Estimates for ideal, clean interfaces

Within ML-predicted r2SCAN+rVV10, Be(10-10)/ScTaO4(11-1) (remark: this method failed a lab check: work of separation) is found to have a work of separation of 1.39 J/m².